At the ML-r²SCAN level, H2InO6P2Tb (P-1, triclinic) shows an electronic contribution to the dielectric constant of 3.31. According to ML-GGA-PBEsol, CuMg (I-4, tetragonal) has a ρ(300 K) of 6.5 μΩ cm. According to ML-r2SCAN+rVV10, GaN3SnSr2 (P2_1/c, monoclinic) has a mean κ_lat at 300 K with no phonon–isotope scattering (r2SCAN phonon BTE) of 4.5 W m-1 K-1. According to ML-HSE, the (001) surface of KAlBi4S8 (Pc) (from the bulk band edges) has an ionization potential (IP) of 5.42 eV. At the ML-r2SCAN+rVV10 with HSE06 band edges level, a silicon vacancy defect in Ag2CdSe4Si (I-42m, tetragonal) (defect formation energy minimized over growth conditions) (remark: further charges may be stable) shows a formation energy (E_F = E_g/2) of 2.33 eV. According to ML-r²SCAN, NaNd3S7Sn (Fddd, orthorhombic) has a CBM effective mass of 0.77 m_0. According to ML-r²SCAN, InMg3N3(13-41) surface (R3m, rhombohedral) has a surface energy γ of 1.39 J m-2. According to ML-r²SCAN, RbVO2(IO3)2 (P-1) has an electronic contribution to the dielectric constant from r2SCAN of 3.66. At the ML-r²SCAN level, NaGaO2 (sodium metagallate) (I-42d, tetragonal) shows an estimated energy band gap of 3.53 eV. According to ML-r²SCAN, F32Hg7MgRb16(110) surface (P4/mmm, tetragonal) has a surface energy γ of 0.27 J m-2. At the ML-r2SCAN, quasi-harmonic to first order level, HoThZn17 (Imm2, orthorhombic) shows an α_V/3 at 300 K (r2SCAN) of 17.6 ppm/°C. According to ML-r²SCAN, Y5CdNiRu2Au (Pmmm) has a ρ(300 K) of 17.2 μΩ cm. At the ML-r2SCAN+rVV10 level, a-AsSbSe (atomic ratio As:Sb:Se = 28:18:54) (remark: a learned potential made the glass) shows a mass per unit volume of 4.81 g/cc. At the ML-r2SCAN+rVV10 level, the (100) surface of K2SiO3 (potassium metasilicate) (Cmcm, orthorhombic) shows an ionization potential (IP) of 3.75 eV. At the ML-r²SCAN level, Al3Fe2Ti4 (C2/m, monoclinic) shows an unscreened plasma frequency of 1.91 eV. According to ML-r2SCAN+rVV10, NdS (100) deposited on CuGaTe2 (110) (remark: this method failed a lab check) has a separation work of 1.05 J m-2. According to ML-r2SCAN+rVV10, Zr-terminated SrZrO3 (101) (orthorhombic perovskite structure) with a CuAu (101) overlayer (remark: this method failed a lab check) has an ideal work of separation (W_sep) of 1.15 J m-2. According to ML-r2SCAN+rVV10 with HSE06 band edges, a PbSe (110)/SbSeN (11-1) [P2_1/c] stack has a valence-band edge of PbSe above that of SbSeN of 0.72 eV. According to ML-r2SCAN+rVV10, LiInSe2 (LISe) (I-42d, tetragonal) has a mean κ_lat at 300 K with no phonon–isotope scattering (r2SCAN phonon BTE) of 6.7 W m-1 K-1. At the ML-r²SCAN level, Sc3SeS3 (Cc) shows a B_0 of 74 GPa. At the ML-r²SCAN level, CaRhCuSn2 (P4/nmm) shows an unscreened plasma frequency of 4.88 eV. At the ML-r2SCAN with HSE06 band edges level, K on Hg's site in K2HgO2 (Pbcn) (remark: further charges may be stable) shows a (-/0) thermodynamic transition level above the valence band edge of 1.85 eV. According to ML-r²SCAN, a WIr contact on AlGaSb2 (001) has an interface energy E_int of 0.83 J m-2. According to ML-r2SCAN and HSE06, TmAgTe2 (P21/c) has a static dielectric constant ε_0 of 16.7.